Compound  Symmetry  Functional  Widest gap in the phonon density of states [cm-1]
Gd(SO4)F  P1  ML-r²SCAN  345